Throughout this document, values are a machine-learned model's estimates of what the named functional would produce, not calculations or measurements. Some random noise has been added.

The binding energy (neutral defects, positive if bound) obtained with ML-hybrid DFT (HSE06) for Cd on Ge's site next to Li on Ge's site in diamond-cubic Ge (Fd-3m) is about 1.03 eV.
Using ML-hybrid DFT (HSE06), we find that the trap binding energy (last interstitial only, all species neutral, positive if trapped) for Cl at an interstitial site trapped by the Te4V cluster in diamond cubic Si (Fd-3m) is about 0.4 eV.
With ML-hybrid DFT (HSE06), the interstitial trapping energy for the defect in diamond-cubic germanium made by adding the Co_i defect to a complex of one vacancy and two As on adjoining lattice sites (remark: all defects neutral) is 3.5 eV.
For a system consisting of a complex of substitutional Nb on the Si site and substitutional In on the Ge site (NbSi–InGe) in zinc-blende SiGe (F-43m, atomically ordered alloy), the ML-hybrid DFT (HSE06) complex binding energy (neutral pair from neutral constituents, energy cost of separating the pair) is 1.0 eV.
Estimated pair binding energy for neutral defects (> 0 is attractive) for a defect pair of substitutional Sr and an interstitial Fe atom in Si-I (ML-hybrid DFT (HSE06)): 2.5 eV.
The predicted binding energy (positive if they attract) (between neutral defects) for a Fe–Ag defect pair (Fe_Si–Ag_i) in diamond cubic elemental silicon, using ML-hybrid DFT (HSE06), is 2.1 eV.
Property: pairing energy (> 0 is attractive) for neutral defects; system: a Nb–Cr defect pair ($\mathrm{Nb_{Si}}$–$\mathrm{Cr_{i}}$) in Si; ML-hybrid DFT (HSE06) value: 1.6 eV.
Method: ML-hybrid DFT (HSE06); property: attachment energy (one extra neutral interstitial joining a neutral cluster, positive if bound); structure: the vacancy-dopant cluster Al4V in diamond-cubic Ge (Fd-3m) with interstitial C attached; value: 5.80 eV.
Q: What is the ML-hybrid DFT (HSE06) association energy (> 0 is attractive) for neutral defects for Sn on Ge's site next to interstitial Na in diamond-cubic Ge (Fd-3m)? A: about 0.66 eV.
ML-hybrid DFT (HSE06) association energy (neutral defects, energy cost of separating the pair) for the S-Li pair (S_i–Li_Ge) in Ge: about 2.1 eV.
The binding energy (positive if they attract) (between neutral defects) obtained with ML-hybrid DFT (HSE06) for Al on Ge's site next to Al on Ge's site in diamond-cubic Ge (Fd-3m) is about -0.39 eV.
